Estimates from a network trained on simulations for known or invented materials (not calculations):

an ML model of a learned potential predicts that melt-quenched amorphous Ge–Sb–Se (10 at.% Ge, 6 at.% Sb and 84 at.% Se) has a mass density ρ$_{m}$ of 4.23 g/cm³. ML-r2SCAN gives CaBa5Ag4 in P4/mmm an E$_{f}$ of -0.18 eV atom⁻¹. ML-r2SCAN+rVV10 predicts that ordered Ba$_{0.5}$Sr$_{0.5}$Br$_{2}$ in #166 has a hole effective mass of 1.52 m0. ML-r2SCAN predicts that B$_{2}$Co$_{5}$Ga in #71 has an estimated VBM–CBM gap of 0.00 eV. ML-HSE06 gives the point defect P$_{\mathrm{C}}$ in C$_{11}$H$_{14}$N$_{4}$ in #2 (remark: further charges may be stable) an E(0/+) - E$_{VBM}$ of 1.33 eV. ML-RPBE gives the (100) surface of CuFe in #115 a RPBE adsorption energy of H of -0.35 eV. ML-r2SCAN gives GaIr$_{2}$Y in #225 an estimated VBM–CBM gap of 0.00 eV. ML-r2SCAN+rVV10 gives amorphous Zr92Ga8 oxynitride with 58% N (remark: a learned potential made the glass) a material density of 5.58 g/cm³. ML-HSE06+SOC gives InAs/In0.8125Al0.1875P on GaAs(001) (remark: this method failed a lab check) a ΔE$_{v}$ (InAs relative to In$_{0.8125}$Al$_{0.1875}$P) of 0.80 eV. ML-r2SCAN predicts that CuGeTe4 in P312 has an E$_{f}$ of 0.00 eV atom⁻¹. ML-r2SCAN gives Lu$_{5}$Si$_{3}$ in contact with Si(110), with interfacial Pt an interfacial energy per unit area (γ$_{int}$) of 0.04 J/m^2. an ML model of a learned potential predicts that melt-quenched amorphous Ga–Ge–Te–Se (8 at.% Ga, 31 at.% Ge, 23 at.% Te and 38 at.% Se) has a mass density ρ$_{m}$ of 4.79 g/cm³.